Estimated by a model fitted to DFT

[ML-predicted r²SCAN+rVV10] P2/c magnesium tungstate (010)/I4_1/a strontium tungstate (101): W_sep = 0.66 J/m^2
[ML-predicted r²SCAN+rVV10] R-3 sodium bismuthate (0001)/Fm-3m calcium sulfide (100): W_sep = 0.51 J/m^2
[ML-predicted r²SCAN+rVV10] P4/mmm FeNi(100)/Pmc2_1 AlGaN2(100) [wurtzite (11-20)] (remark: this method failed a lab check: work of separation): W_sep = 2.27 J/m^2
[ML-predicted r²SCAN+rVV10] Pm-3m SrHg(100)/Cmc2_1 Ca3Ti2O7(100) (remark: this method failed a lab check: work of separation): W_sep = 1.27 J/m^2
[ML-predicted r²SCAN+rVV10] P63/mmc Pm(0001) on I-42d CuGaS2(101) (remark: this method failed a lab check: work of separation): W_sep = 2.58 J/m^2
[ML-predicted r²SCAN+rVV10] I4/mcm cobalt distannide (100)/Fd-3m HfMo2(111): W_sep = 3.78 J/m^2
[ML-predicted r²SCAN+rVV10] R-3m PtCoO2(11-20)/Pm-3m barium stannate (100) (remark: this method failed a lab check: work of separation): W_sep = 2.03 J/m^2
[ML-predicted r²SCAN+rVV10] Pnnm Ti2Se(010)/I4/mmm indium(110): W_sep = 2.06 J/m^2
[ML-predicted r²SCAN+rVV10] Pm-3m HfIr3(111)/Fm-3m vanadium nitride (100): W_sep = 3.01 J/m^2
[ML-predicted r²SCAN+rVV10] Cmcm scandium monogermanide (010)/Fm-3m PtSn2(110): W_sep = 1.61 J/m^2
[ML-predicted r²SCAN+rVV10] Pt3Sn(111) coating on sodium chloride (110) (rock salt structure) (remark: this method failed a lab check: a work of adhesion's change between two substrates): W_sep = 0.5 J/m^2
[ML-predicted r²SCAN+rVV10] P4_2/mnm magnesium fluoride (101)/R-3m Sr3P2O8(0001): W_sep = 0.63 J/m^2
[ML-predicted r²SCAN+rVV10] Fd-3m TiW(100) [bcc (100)]/Pm-3m TiRu(110): W_sep = 4.35 J/m^2
[ML-predicted r²SCAN+rVV10] I4/m Ta4N5(100)/P6_3/mmc scandium monotelluride (10-10): W_sep = 1.62 J/m^2
[ML-predicted r²SCAN+rVV10] lithium(110) coating on palladium silicide (10−11) (Fe2P structure) (remark: this method has passed no lab check, and failed one on pairs that react): W_sep = 2.3 J/m^2
[ML-predicted r²SCAN+rVV10] Cmcm hafnium digermanide (001)/I4/mmm titanium hydride (112): W_sep = 2.11 J/m^2